Values estimated by a neural network for materials that may not exist (not first-principles results):

RbBe2(BO3)F2 (R32) by ML-r2SCAN => electron polaron effective mass 1.18 m₀
CaTiO3 (I41/a) by ML-r2SCAN => electron polaron effective mass 5.9 m₀